Machine-learning estimates, not calculations

R$\bar{3}$m CuRhO$_{2}$(10$\bar{1}$1)/P4$_{3}$2$_{1}$2 Cu$_{2}$S(101) / ML-r²SCAN+rVV10 / work of separation: 1.42 J/m^2
Pnma Co$_{2}$Si(100)/Fd$\bar{3}$m SrPd$_{2}$(100) / ML-r²SCAN+rVV10 / work of separation: 2.76 J/m^2
Fm$\bar{3}$m ZrB$_{12}$(100)/Pm$\bar{3}$n V$_{3}$Si(100) / ML-r²SCAN+rVV10 / work of separation: 4.42 J/m^2
I4$_{1}$md NbP(101)/Fm$\bar{3}$m YSe(100) / ML-r²SCAN+rVV10 / work of separation: 2.43 J/m^2
Fm$\bar{3}$m CaF$_{2}$(111)/R$\bar{3}$c Al$_{6}$Ge$_{5}$(11$\bar{2}$0) / ML-r²SCAN+rVV10 / work of separation: 0.64 J/m^2
C2/m NbAs$_{2}$(001)/P6$_{3}$/mmc Hf$_{2}$S(0001) / ML-r²SCAN+rVV10 / work of separation: 4.03 J/m^2
R-3m Ca2PI(0001) on P-3m1 Ge2As2Te5(0001) / ML-r²SCAN+rVV10 / work of separation: 0.17 J/m^2
Pm-3m ZrRh3(100) on P42/n Zr3Ge(100) / ML-r²SCAN+rVV10 / work of separation: 4.86 J/m^2